Estimates from a network trained on simulations for real and hypothetical materials.

We ran ML-r2SCAN on cubic Na2BiNpO6 (Fm-3m) and found that its predicted least direct gap is 0.91 eV.
We ran ML-r2SCAN+rVV10 on tetragonal KPdPS4 (P42/mnm) and found that its predicted least direct gap is 1.73 eV.
We ran ML-HSE06 on orthorhombic Rb6Co3Sn3Po2O16 (Pmc21) and found that its predicted least direct gap is 2.17 eV.
When triclinic Na4Sr6U3FeF27 (P-1) is calculated with ML-r2SCAN+U, the predicted least direct gap is 1.51 eV.
When cubic ZnCaSe2 (I213) is calculated with ML-HSE06, the predicted least direct gap is 2.99 eV.
We ran ML-GW (G₀W₀@r2SCAN) on tetragonal BiGaO3 (P4mm) and found that its predicted least direct gap is 4.16 eV.
We ran ML-HSE06 on orthorhombic Tl3Ga3SiSnCl10 (Amm2) and found that its predicted least direct gap is 3.23 eV.
We ran ML-GW (G₀W₀@r2SCAN) on triclinic BaV2O2F8 (P-1) and found that its predicted least direct gap is 7.00 eV.
When triclinic Mg2US4Br (P-1) is calculated with ML-HSE06, the predicted least direct gap is 2.36 eV.
We ran ML-r2SCAN+rVV10 on monoclinic CsRbBa8Y2As8 (P21/m) and found that its predicted least direct gap is 1.17 eV.
When monoclinic RbLuSe2 (C2/c) is calculated with ML-HSE06, the predicted least direct gap is 3.29 eV.
We ran ML-r2SCAN on tetragonal Cs2MoCl6 (I4/mmm) and found that its predicted least direct gap is 0.70 eV.
When Ca9Ge2Zn4O14 (C2/m) is calculated with ML-HSE06, the predicted least direct gap is 2.09 eV.
When tetragonal Cs5CoO2Te (P4/mmm) is calculated with ML-r2SCAN, the predicted least direct gap is 0.80 eV.
When monoclinic OsC3O3I2 (C2/m) is calculated with ML-HSE06, the predicted least direct gap is 3.11 eV.
When orthorhombic K2RbLaCl6 (Pnn2) is calculated with ML-r2SCAN+rVV10, the predicted least direct gap is 5.29 eV.
We ran ML-HSE06 on trigonal FrU(PO4)2 (P-3m1) and found that its predicted least direct gap is 3.96 eV.
We ran ML-HSE06 on monoclinic C4H7CdIY2OSe2 (P21/c) and found that its predicted least direct gap is 3.43 eV.
When trigonal RbRhTeO6 (P312) is calculated with ML-r2SCAN, the predicted least direct gap is 0.55 eV.
When Cs2Pd3(As2O7)2 (Cmc21) is calculated with ML-HSE06, the predicted least direct gap is 3.22 eV.
We ran ML-HSE06 on Rb3BaIn3Te3Se6 (P21) and found that its predicted least direct gap is 2.03 eV.
When monoclinic CoW2Sb2O10 (C2/c) is calculated with ML-HSE06, the predicted least direct gap is 3.08 eV.
We ran ML-r2SCAN+U on Sr4Cu3O7 (I-43m) and found that its predicted least direct gap is 1.82 eV.
We ran ML-HSE06 on triclinic C20H26N4 (P-1) and found that its predicted least direct gap is 3.86 eV.